Learned estimates of DFT results (not first-principles results):

| crystal | space group | case | theory | remark | result |
|---|---|---|---|---|---|
| CoN4Ti6 | #165 | - | ML-DFT-r2SCAN | - | room-temperature resistivity 61 μΩ cm |
| Pd5Pt5Ca2 | C2/m | (31-3) surface | ML-DFT-r2SCAN | - | work function Φ 4.45 eV |
| In0.5625Al0.1875Ga0.25As–In0.4375Al0.1875Ga0.375As heterointerface on GaAs(001) | - | - | ML-HSE06+SOC | this method failed a lab check | conduction band step from In0.5625Al0.1875Ga0.25As to In0.4375Al0.1875Ga0.375As 0.08 eV |
| As4Be2SiSn | #82 | Cr atom occupying a Sn lattice site (Cr_Sn) | ML-r²SCAN with HSE06 band edges | further charges may be stable | acceptor ionization energy (−/0) 0.64 eV |